Surrogate-model predictions

| crystal | space group | case | functional | result |
|---|---|---|---|---|
| zinc-blende SiGe | F-43m | Pd_Ge-V_Si pair, an ordered alloy | ML-HSE06 | binding energy (positive if they attract) (between neutral defects) 1.75 eV |
| Hf0.5Zr0.5O2 in hafnia's polar orthorhombic form, with Hf and Zr in alternate (001) planes | - | one F atom in place of a host O atom next to a single Mg atom replacing Zr | ML-HSE06 | binding energy in the neutral charge state 4.75 eV |
| germanium | - | one As atom in place of a host Ge atom immediately neighbouring the Te_Ge substitutional defect | ML-predicted HSE06 | pair binding energy (As_Ge(+1) + Te_Ge(+2) → As_Ge–Te_Ge(+3)) -0.86 eV |
| monoclinic HfO2 | - | Lu_Hf-Na_i complex | ML-estimated HSE06 | pair binding energy at total charge -2 0.03 eV |
| C | Fd-3m | Na at an interstitial site directly beside one H atom in an interstitial position | surrogate HSE06 | binding energy (positive if they attract) (Fermi level at mid-gap) 0.86 eV |
| quartz-type GeO2 | - | Te on O's site next to a vacancy of Ge | estimated HSE06 | binding energy (positive if they attract) (Fermi level at the host's own trapped hole's level) 7.79 eV |
| HfSiO4 | I41/amd | Re_Si-H_i complex | ML-predicted HSE06 | binding energy (positive if they attract) (Re_Si(-2) + H_i(-1) → Re_Si–H_i(-3)) 0.3 eV |
| cassiterite (SnO2) | - | interstitial Cu as a nearest neighbour of an extra O atom between lattice sites | surrogate HSE06 | reaction energy gain for Cu_i(+1) + O_i(-1) → Cu_i–O_i(0) 1.47 eV |